compound	space group	functional	high-frequency dielectric constant
Ca4Zn2Te3S3	P1	ML-r2SCAN and r2SCAN+rVV10	5.79